Machine-learning estimates, not calculations

Task: estimate the ML-estimated HSE06 result for an extra K atom between lattice sites with one Na atom in an interstitial position as its nearest neighbour in bixbyite Y2O3.
Answer: binding energy of the pair in charge state 0 0.45 eV

Q: What does ML-estimated r2SCAN give for interstitially diffusing Ti, q = +1 in zinc-blende ZnSe?
A: The energy barrier for diffusion (excluding formation) is 1.32 eV.

Task: estimate the surrogate HSE06 result for As interstitial with charge +3 in bixbyite Sc2O3.
Answer: migration barrier 1.97 eV

Task: estimate the ML-predicted HSE06 result for the O_C-Co_i pair in 3C-SiC.
Answer: energy lowering upon pairing, O_C(+1) + Co_i(+1) → O_C–Co_i(+2) 0.01 eV